Approximate values from a learned model for possibly hypothetical materials (not first-principles results).

With ML-r2SCAN meta-GGA, we obtain for Y5NiAg4 in P4/mmm, #123 an electronic density of states at the Fermi level N(EF) of 0.62 per eV per atom. Calculations on MnBe2AsPO8 in Pca2_1, #29 (absolute temperature 300 K) with ML-r2SCAN meta-GGA yield a frequency at 50% cumulative lattice thermal conductivity of 62 cm⁻¹. Calculations on Sr3Pd4Bi2 in C2/m, #12 with ML-r2SCAN+rVV10 yield a D_calc of 8.0 g/cm^3. Calculations on C10H4F2 in P21/c with ML-r2SCAN+rVV10 shifted to the HSE06 gap yield an ideal solar cell efficiency η (thickness L = 0.5 μm, direct absorption) of 1 %. With ML-r2SCAN meta-GGA, we obtain for MgV3O in Pm-3m, #221 a C11 of 245 GPa. With ML-r2SCAN meta-GGA, we obtain for RhAgZnIn in F-43m, #216 an absorption cross section per unit volume of a small sphere in water from 400 to 700 nm of 26 μm²/μm³. Calculations on a N-for-O substitution in CeHf3O8 in P-1, #2 (in the growth environment that most promotes this defect) with ML-r2SCAN with HSE06 band edges (remark: further charges may be stable) yield an E_f(q = 0, EF = E_VBM) of 3.0 eV. Calculations on La2Si8Pd3Ru2Pt in R-3m, #166 with ML-r2SCAN meta-GGA yield a reflectivity at 650 nm of 46 %. Calculations on AgAu3ZnGa in P2_1/m, #11 with ML-r2SCAN meta-GGA yield a ρλ product along the best axis of 12 ×10⁻¹⁶ Ω m². With ML-r2SCAN meta-GGA, we obtain for EuCuYS3 in Cmcm, #63 a splitting between the top valence band and the next same-spin band of 0.00 eV. With ML-r2SCAN meta-GGA, we obtain for LaCoRu in Pmm2, #25 a max. plasma freq. of 2.5 eV. With ML-r2SCAN+rVV10, we obtain for La0.49Lu0.39Si0.12O1.56 glass (remark: a learned potential made the glass) a mean bond distance of 2.32 angstrom.